{"formula": "Pb3Ga10Te10F3", "sg": "R3, rhombohedral", "case": "temperature: 300", "xc": "ML-r2SCAN+rVV10", "mean κ_lat at room temperature with no phonon–isotope scattering (r2SCAN phonon BTE) [W/m-K]": 0.87}
{"formula": "Sc8MoW3C9", "sg": "P-6m2, hexagonal", "xc": "ML-r2SCAN meta-GGA", "ΔHf [eV per atom]": -0.57}
{"formula": "C7H19CoN12", "sg": "P-1", "xc": "ML-r2SCAN+rVV10", "average electron effective mass [m₀]": 18.5}
{"formula": "InAsP (P content 81.25%)/In0.25Al0.75As0.1875Sb0.8125 heterojunction, pseudomorphic on GaSb(001)", "xc": "ML-HSE06+SOC", "remark": "this method failed a lab check", "ΔEc (In0.25Al0.75As0.1875Sb0.8125 relative to InAs0.1875P0.8125) [eV]": 1.04}
{"formula": "TlFeO3", "sg": "Pnma, orthorhombic", "xc": "ML-PBE0", "remark": "without LO-TO splitting", "highest-frequency Γ mode without LO–TO splitting [cm^-1]": 611}
{"formula": "(100)-oriented CaCu9Si2 surface", "sg": "I41/amd, tetragonal", "xc": "ML-r2SCAN meta-GGA", "work function [eV]": 4.05}
{"formula": "C10H8Cl2O4", "sg": "P-1, triclinic", "xc": "ML-HSE06 hybrid DFT", "high-frequency dielectric constant": 2.89}
{"formula": "ZnInTe", "sg": "Pnma, orthorhombic", "case": "T/K = 300", "xc": "ML-r2SCAN meta-GGA", "κL (isotopically pure) [W/m-K]": 1.00}
{"formula": "Bi2O2Te(103) (I4/mmm)/SiO2(01-11) (P3221), lattice match 2", "xc": "ML-r2SCAN+rVV10", "remark": "this method failed a lab check", "interfacial work of separation [J m⁻²]": 1.42}
{"formula": "Zr0.44Hf0.27Nb0.2W0.09O2.19 glass", "xc": "ML-r2SCAN meta-GGA", "remark": "a learned potential made the glass", "static relative permittivity εr": 20.5}
{"formula": "Mg3[PbPO4(OH)3]2·6H2O", "sg": "P-1, triclinic", "xc": "ML-HSE06 hybrid DFT", "predicted energy gap [eV]": 5.79}
{"formula": "Sb(0001)/ThH2-type Pt2Si(100) interface", "xc": "ML-r2SCAN+rVV10", "remark": "this method failed a lab check", "interfacial work of separation [J m⁻²]": 1.32}
{"formula": "amorphous Nb2O5 on AlGaAs2", "xc": "ML-r2SCAN with hybrid band edges", "remark": "a learned potential made the glass; this method failed a lab check", "electron injection barrier [eV]": -0.23}
{"formula": "SiAs3O7", "sg": "C2221, orthorhombic", "xc": "ML-r2SCAN meta-GGA", "predicted energy gap [eV]": 0.00}
{"formula": "Gd2ZrO5", "sg": "P21/c, monoclinic", "case": "Zr_Gd + Gd_Zr antisite pair, charge: 0", "xc": "ML-r2SCAN meta-GGA", "antisite pair formation energy (nearby sites) [eV]": 0.72}
{"formula": "Rb4Te2As5Ru2Pt3", "sg": "P63mc, hexagonal", "xc": "ML-r2SCAN meta-GGA", "electrical resistivity at 300 K [uOhm cm]": 88}